Estimates for ideal, clean interfaces

Task: estimate the ML-estimated r2SCAN+rVV10 result for the orthorhombic Ag3Sn (001)/cubic Pd16S7 (110) interface.
Answer: work of separation W_sep 2.3 J m⁻²

Q: What does ML-estimated r2SCAN+rVV10 give for the orthorhombic Ti6Ge5 (010)/orthorhombic Ca2Sn (001) interface (remark: this method failed a lab check: work of separation)?
A: The work of separation W_sep is 1.6 J m⁻².

Q: What does ML-estimated r2SCAN+rVV10 give for the cubic ZrO2 (110)/orthorhombic Zn2SnO4 (100) [spinel (110)] interface?
A: The work of separation W_sep is 1.9 J m⁻².

Task: estimate the ML-estimated r2SCAN+rVV10 result for Pm-3m ThRh3(100) on Fdd2 PtF4(100) (remark: this method failed a lab check: work of separation).
Answer: work of separation W_sep 4.7 J m⁻²

Task: estimate the ML-estimated r2SCAN+rVV10 result for Pm-3m LaMg(100) on Cmcm YGe(001).
Answer: work of separation W_sep 1.8 J m⁻²

Task: estimate the ML-estimated r2SCAN+rVV10 result for the hexagonal Pd2Ge (11-21)/hexagonal V2AlC (0001) interface.
Answer: work of separation W_sep 4.3 J m⁻²

Task: estimate the ML-estimated r2SCAN+rVV10 result for the cubic NiSi2 (110)/orthorhombic BaB2Se6 (001) interface (remark: this method failed a lab check: work of separation).
Answer: work of separation W_sep 0.4 J m⁻²

Task: estimate the ML-estimated r2SCAN+rVV10 result for the cubic Li (110)/cubic YSe (100) interface.
Answer: work of separation W_sep 0.7 J m⁻²

Q: What does ML-estimated r2SCAN+rVV10 give for P63/mmc Cr2AlC(0001) on I-42d ZnSnSb2(110) (remark: this method failed a lab check: work of separation)?
A: The work of separation W_sep is 2.7 J m⁻².

Task: estimate the ML-estimated r2SCAN+rVV10 result for the orthorhombic RuB2 (110)/orthorhombic NiB (111) interface.
Answer: work of separation W_sep 3.4 J m⁻²

Task: estimate the ML-estimated r2SCAN+rVV10 result for the cubic PdSb2 (110)/cubic NbC (100) interface.
Answer: work of separation W_sep 1.5 J m⁻²

Task: estimate the ML-estimated r2SCAN+rVV10 result for P6/mmm YCo5(10-10) on P-3m1 Sb2Te(0001).
Answer: work of separation W_sep 1.9 J m⁻²

Q: What does ML-estimated r2SCAN+rVV10 give for the hexagonal Ru (10-11)/orthorhombic AlGaN2 (010) [wurtzite (10-10)] interface (remark: this method failed a lab check: work of separation)?
A: The work of separation W_sep is 3 J m⁻².

Task: estimate the ML-estimated r2SCAN+rVV10 result for Fm-3m CoSi2(110) on P63/mcm Ti5Si3(10-10).
Answer: work of separation W_sep 4.4 J m⁻²

Task: estimate the ML-estimated r2SCAN+rVV10 result for Fm-3m Al(111) on R-3m RbSmS2(11-20) (remark: this method failed a lab check: work of separation).
Answer: work of separation W_sep 0.8 J m⁻²

Q: What does ML-estimated r2SCAN+rVV10 give for the orthorhombic Y3Ge5 (010)/orthorhombic V2MoO8 (010) interface (remark: this method failed a lab check: work of separation)?
A: The work of separation W_sep is 2.2 J m⁻².